Estimated by a model fitted to DFT

ML-estimated HSE06 predicts that a Si dopant on a Hf site neighboring vanadium at an interstitial site in baddeleyite-type HfO2 has a pairing energy (energy cost of separating the pair) for EF at midgap of 1.26 eV.

ML-predicted r2SCAN predicts that diffusion of the Sc_Si-V_Si complex in 4H-SiC (q = +3) has a migration barrier of 4.33 eV.

estimated HSE06 gives a Cd dopant on a Si site neighboring a Zr dopant on a Si site in alpha-quartz SiO2 a pairing energy (energy cost of separating the pair) for Cd_Si^• + Zr_Si^× -> (Cd_Si-Zr_Si)^• of 0.51 eV.

surrogate HSE06 gives a Hf dopant on a B site neighboring a P dopant on a N site in h-BN (remark: shallow levels aren't counted) a (+1/+3) CTL above the VBM of 0.25 eV.

ML-r2SCAN predicts that interstitial Cu (Cu_i) diffusion in hexagonal La2O3 (q = 0) has a migration barrier of 0.52 eV.

estimated HSE06 predicts that a Si dopant on an O site neighboring a Ti dopant on an Al site in alpha-Al2O3 in R-3c (remark: shallow levels aren't counted) has a (+1/+3) CTL above the VBM of 2.6 eV.

ML-predicted HSE06 predicts that an Ag dopant on a Cd site neighboring a Ti dopant on a Cd site in zinc-blende CdTe in F-43m has a pairing energy (energy cost of separating the pair) for neutral pair from neutral constituents of 1.02 eV.

surrogate HSE06 predicts that an As dopant on a Zr site neighboring a Lu dopant on a Hf site in ordered Hf0.5Zr0.5O2 in Pc (an ordered alloy) has a pairing energy (energy cost of separating the pair) for As_Zr^• + Lu_Hf^× -> (As_Zr-Lu_Hf)^• of 0.32 eV.